Values estimated by a neural network for known or invented materials (not first-principles results)

| crystal | space group | case | theory | M_tot(with vacancy) − M_tot(pristine) [Bohr magnetons] |
|---|---|---|---|---|
| monoclinic W-Ni-Ir compound W2NiIr3 | C2/m, monoclinic | neutral vacancy on the Ni sublattice (V_Ni) | ML-r2SCAN meta-GGA | -0.003 |